However they are worded, all statements below give machine-learned estimates of the named method's results, not calculations or measurements. Some random noise has been added.

When Cl at an interstitial site placed at the a-Nb₀.₉Ti₀.₁O₂.₄₅-on-SiGe (100) interface (remark: an idealized interface; a learned potential made the glass) is treated with ML-DFT-r2SCAN, the segregation energy (energy change on moving the dopant from inside the semiconductor to its most stable interface site) is about -5.2 eV.
ML-r²SCAN+rVV10 puts the work of separation for Al (001) deposited over a sheet density of 6.1e14 Al atoms per cm² on Al₂O₃ (0001) (corundum structure) (remark: this method failed a lab check: a work of adhesion's change between two substrates) at about 1.3 J/m^2.
As for the Ni_i–Ni_La center in A-La2O3, the binding energy of the complex (neutral pair from neutral constituents, positive if bound) with ML-DFT-HSE06 comes out at 2.5 eV.
The short answer is that the ML-DFT-r2SCAN best-site segregation energy (interface minus semiconductor interior) for an interface between Ti and Si (100) containing an extra Zn atom between lattice sites (remark: an idealized interface) is -2.37 eV.
In this work, the relaxed work of separation (impurity left on the energetically preferred surface) for the interface between Ni (111) and Bi₂O₃ (-101) (bismite type) containing C at an areal density of 8.3 nm^-2 (remark: not checked against measurements) at the ML-DFT-r2SCAN level is about 0.6 J/m^2.
The ML-DFT-HSE06 functional places the E_bind (neutral pair from neutral constituents, positive = bound) for a Te atom occupying a N lattice site neighboring an Al atom occupying a Ga lattice site in GaN (gallium nitride) at 1.2 eV.
Next is the chromium–vacancy complex (Cr(In)–V(In)) in zincblende indium monophosphide (F-43m), where ML-DFT-HSE06 puts the binding energy (positive if they attract) (between neutral defects) at about 0.9 eV.
When the H–Cd complex (H_Si–Cd_Si) in zinc-blende SiGe (No. 216, ordered alloy phase) is treated with ML-DFT-HSE06, the pair binding energy for neutral pair from neutral constituents (positive = bound) is about 0.57 eV.
